ML estimates for materials that may not exist (not first-principles results).

With ML-r2SCAN meta-GGA, we obtain for the Lu2Cu3Ag3C6Se3S12(1 0 0) surface in P-1 a surface energy of 0.2 J/m2.
Calculations on amorphous Hf60La26Fe14 oxide with ML-r2SCAN meta-GGA (remark: a learned potential made the glass) yield a static dielectric constant of 21.
Calculations on Ta3Sn on top of diamond(001) with ML-r2SCAN meta-GGA yield an interface energy of 3.6 J/m².
With ML-r2SCAN+U, we obtain for Mn5W(PO4)6 in P1 a hole mass of 8 m_e.